Ti2CIr in P4/mmm was studied in ML-r²SCAN, where its mean linear CTE at 300 K equals 7.2 ×10⁻⁶ K⁻¹.
tetragonal Zn₄CrPt₇Au in P4/mmm, no. 123 was studied in ML-r²SCAN, quasi-harmonic to first order, where its mean linear thermal expansion coefficient at 300 K from r2SCAN equals 11.4 ×10⁻⁶ K⁻¹.
La2ScSnC in P4/mmm was studied in ML-r²SCAN, quasi-harmonic to first order, where its mean linear thermal expansion coefficient at 300 K from r2SCAN equals 8.9 ×10⁻⁶ K⁻¹.
tetragonal ZrRh₄Zn₃ in P4/mmm, no. 123 was studied in ML-r²SCAN, quasi-harmonic to first order, where its mean linear thermal expansion coefficient at 300 K from r2SCAN equals 10.1 ×10⁻⁶ K⁻¹.
Within ML-r²SCAN+rVV10, quasi-harmonic to first order, monoclinic Ac₂O(TeO₃)(TeO₄) in C2/c, no. 15 is found to have a mean linear thermal expansion coefficient at 300 K from r2SCAN of 10.8 ×10⁻⁶ K⁻¹.
Within ML-r²SCAN, tetragonal yttrium digermanate is found to have a mean linear CTE at 300 K of 4.2 ×10⁻⁶ K⁻¹.
LaYGe in P4/nmm was studied in ML-r²SCAN, quasi-harmonic to first order, where its mean linear thermal expansion coefficient at 300 K from r2SCAN equals 11.0 ×10⁻⁶ K⁻¹.
Within ML-r²SCAN, quasi-harmonic to first order, tetragonal HfZr₆Cu₄Pb in P-4m2, no. 115 is found to have a mean linear thermal expansion coefficient at 300 K from r2SCAN of 9.7 ×10⁻⁶ K⁻¹.
Within ML-r²SCAN+rVV10, quasi-harmonic to first order, MgAl2Se4 in P-4 is found to have a mean linear thermal expansion coefficient at 300 K from r2SCAN of 7.1 ×10⁻⁶ K⁻¹.
Within ML-r²SCAN+rVV10, orthorhombic BaSc₂Se₄ in Pmmn, no. 59 is found to have a mean linear CTE at 300 K of 11.9 ×10⁻⁶ K⁻¹.
Within ML-r²SCAN, quasi-harmonic to first order, hexagonal Ti₅GaGe₃ in P6₃/mcm, no. 193 is found to have a mean linear thermal expansion coefficient at 300 K from r2SCAN of 9.6 ×10⁻⁶ K⁻¹.
La3Hf2N6 in I4/mmm was studied in ML-r²SCAN, quasi-harmonic to first order, where its mean linear thermal expansion coefficient at 300 K from r2SCAN equals 8.5 ×10⁻⁶ K⁻¹.